Surrogate-model predictions

Compound  Functional  Ideal work of separation [J m-2]
P63/mmc Co(0001) on Fm-3m NdTe(100)  ML-estimated r²SCAN+rVV10  2.06
cubic Ir3Ge7(100)/cubic PaAs(100) junction  ML-estimated r²SCAN+rVV10  2.13